Estimates for ideal, clean interfaces

- cubic BaMoO₃(110)/orthorhombic nickel ferrite (100) [spinel (110)] junction: ML-predicted r2SCAN+rVV10 (remark: this method failed a lab check: work of separation) interfacial work of separation 3.04 J/m²
- cubic copper(110)/trigonal germanium dioxide (10-10) junction: ML-predicted r2SCAN+rVV10 (remark: this method failed a lab check: work of separation) interfacial work of separation 2.14 J/m²
- Pnma BaBr2(001) on Pbcm TlF(100): ML-predicted r2SCAN+rVV10 interfacial work of separation 0.27 J/m²
- P63/mmc PtSb(10-10) on Pm-3m SrZrO3(100): ML-predicted r2SCAN+rVV10 (remark: this method failed a lab check: work of separation) interfacial work of separation 0.91 J/m²